None of the values below was calculated or measured; each is a machine-learned estimate of what the named method would yield. Some random noise has been added.

Going by ML-estimated HSE06, the defect-pair binding energy for silicon containing one Ca atom in place of a host Si atom and one Nb atom in an interstitial position as nearest neighbours (remark: all defects neutral) should be 2.64 eV.
The neutral-state binding energy that ML-estimated HSE06 assigns to a defect pair in SnO (P4/nmm) with Cr at a site normally held by Sn next to the Sb-on-O substitution is 0.1 eV.
The entry for a pair of adjacent defects in germanium comprising an interstitial Pd atom and interstitial Mo (remark: all defects neutral) records the ML-estimated HSE06 defect-defect binding energy as about 0.8 eV.
With exchange and correlation described by ML-estimated r2SCAN, the interfacial segregation energy for an interstitial C atom at the boundary between Si(111) and a film of LaIr5 (remark: an idealized interface) is about -2.1 eV.
The ML-estimated HSE06 functional places the capture energy (drop in energy on adding one neutral interstitial to the neutral cluster) for the defect in silicon made by adding Pt at an interstitial site to the Be3V complex at 4.08 eV.
Turning to Hf(0001) in contact with rock salt-type LiCl(001) across an interface containing Mn at 3.9 atoms per nm² (remark: not checked against measurements), the ML-estimated r2SCAN relaxed work of adhesion amounts to 0.5 J/m2.
System: a pair of adjacent defects in GaP (F-43m) comprising Ta on the Ga sublattice and an extra B atom between lattice sites; functional: ML-estimated HSE06; binding energy (energy released when two neutral defects form a neutral pair): 1.83 eV.
Note on W(110) deposited over 4.7 atoms of F per square nanometre on IrO2(100) (rutile structure) (remark: this method has passed no lab check, and failed one on pairs that react): interfacial work of separation (both surfaces relaxed, impurity retained by the one that binds it more strongly) with ML-estimated r2SCAN+rVV10 is 3.59 J/m².
For RuSi(110) (caesium chloride structure) coated with Pb(001), with Cr at 2.8 atoms per nm² at the boundary (remark: not checked against measurements), the work of separation (relaxed separated slabs minus the joined interface, per unit area, with the impurity on its preferred side) at the ML-estimated r2SCAN level of theory is 1.29 J/m2.
